Surrogate-model predictions

R-3 barium hexafluorostannate (10-10)/P4_2/nmc zirconia (001) interface | ML-r²SCAN+rVV10 | work of separation: 1.2 J/m²
P21/c LaTaO4(100) on Pnma CaTiO3(100) | ML-r²SCAN+rVV10 | work of separation: 1.2 J/m²
P63/mmc Tm(0001) on Pbam Y4C5(100) | ML-r²SCAN+rVV10 | work of separation: 2.3 J/m²
P6_222 niobium digermanide (10-10)/Pm-3n trimolybdenum silicide (100) interface | ML-r²SCAN+rVV10 | work of separation: 4.3 J/m²
magnesium (0001) on top of CoO-ended PtCoO2 (01−11) (delafossite type) | ML-r²SCAN+rVV10 (remark: this method has passed no lab check, and failed one on pairs that react) | work of separation: 2.5 J/m²
P6_3/mmc ZrNi3 (10-10)/Fm-3m lead selenide (111) interface | ML-r²SCAN+rVV10 (remark: this method failed a lab check: work of separation) | work of separation: 2.1 J/m²
P63/mmc Zn(0001) on P4/mmm K2PdCl4(001) | ML-r²SCAN+rVV10 (remark: this method failed a lab check: work of separation) | work of separation: 0.3 J/m²
P-3m1 Ce2N2Se (01-11)/Fddd silver sulfate (011) interface | ML-r²SCAN+rVV10 | work of separation: 1.2 J/m²